{"compound": "PtSmGe(101̄1) surface", "space_group": "P6̄m2", "method": "ML-BEEF-vdW, on RPBE's structures", "adsorption energy ΔE_O calculated with the BEEF-vdW functional [eV]": -1.25}
{"compound": "a-C₀.₆₂Ni₀.₃₈ (density 2.803 g/cm³)", "method": "ML-r2SCAN+rVV10", "remark": "a learned potential made the glass", "Young's modulus E [GPa]": 307}
{"compound": "Ba3Ag7SnTe6S4", "space_group": "P4/mmm", "system": "neutral Ag vacancy, Ag-rich", "method": "ML-r2SCAN meta-GGA", "E_f [eV]": 0.52}
{"compound": "GaCoTeO₆", "space_group": "P4₂nm", "method": "ML-r2SCAN+U", "hole effective mass [mₑ]": 4.1}
{"compound": "lithium calcium germanate", "space_group": "P6₃/mmc", "method": "ML-r2SCAN+rVV10", "predicted band gap [eV]": 4.17}
{"compound": "RuZrSb(112̄1) surface", "space_group": "P6̄2m", "method": "ML-RPBE", "hydrogen adsorption energy calculated with the RPBE functional [eV]": -0.81}
{"compound": "Y3Pt5", "space_group": "P-62m", "system": "(11-21) surface", "method": "ML-RPBE", "oxygen adsorption energy calculated with the RPBE functional [eV]": -0.83}
{"compound": "a-Si₀.₇₃Na₀.₁₉P₀.₀₈O₁.₇₅", "method": "ML-r2SCAN with HSE06's shift", "remark": "a learned potential made the glass; this method failed a lab check", "predicted band gap energy by the Tauc method [eV]": 6.83}
{"compound": "Ga₂Au₂Sm(112) surface", "space_group": "I4/mmm", "method": "ML-RPBE", "oxygen adsorption energy calculated with the RPBE functional [eV]": -0.58}
{"compound": "Be₂Li₂Rb₂K₂O₅", "space_group": "C2/m", "method": "ML-r2SCAN meta-GGA", "hole effective mass [mₑ]": 8.8}
{"compound": "GaRuY₂", "space_group": "P2₁/m", "method": "ML-HSE06 hybrid DFT", "predicted band gap [eV]": 0.00}
{"compound": "Ir(100) contact to 1L-ZrSe₂", "method": "ML-r2SCAN+rVV10", "rigid work of separation [J m-2]": 1.80}